ML-r2SCAN+rVV10 predicts that K₂S₂FCl (Pmm2) has a hole mass of 2.30 m_e. ML-r2SCAN+rVV10 gives the niobium disulfide–1L-WSi₂N₄ interface an unrelaxed work of adhesion of 0.33 J m⁻².